# Approximate values from a learned model for materials that may not exist

Calculations on the a-ZrO<sub>2</sub>/crystalline AgNb interface with ML-DFT-r2SCAN (remark: a learned potential made the glass) yield an unrelaxed work of separation of 2.20 J m⁻².
With ML-DFT-r2SCAN, we obtain for the a-Al<sub>2</sub>O<sub>3</sub>/largely disordered Nb<sub>3</sub>Ni interface (remark: a learned potential made the glass) an unrelaxed work of separation of 3.17 J m⁻².
With ML-DFT-r2SCAN, we obtain for the a-HfO<sub>2</sub>/crystalline HfTaN<sub>2</sub> interface, with 2 interfacial O atoms per nm² (remark: a learned potential made the glass) an unrelaxed work of separation of 3.08 J m⁻².
With ML-DFT-r2SCAN, we obtain for the a-Al<sub>2</sub>O<sub>3</sub>/crystalline TaC interface (remark: a learned potential made the glass) an unrelaxed work of separation of 1.45 J m⁻².
Calculations on the a-ZrO<sub>2</sub>/ScZr interface, with 4.5 interfacial O atoms per nm² with ML-DFT-r2SCAN (remark: a learned potential made the glass) yield an unrelaxed work of separation of 4.30 J m⁻².
With ML-DFT-r2SCAN, we obtain for the a-ZrO<sub>2</sub>/IrCu<sub>3</sub> interface (remark: a learned potential made the glass) an unrelaxed work of separation of 1.45 J m⁻².
Calculations on Os3Pt on amorphous Al2O3 with 2 O/nm² between them with ML-DFT-r2SCAN (remark: a learned potential made the glass) yield an unrelaxed work of separation of 1.59 J m⁻².
With ML-DFT-r2SCAN, we obtain for the a-HfO<sub>2</sub>/largely disordered Zr<sub>3</sub>Cr interface (remark: a learned potential made the glass) an unrelaxed work of separation of 3.93 J m⁻².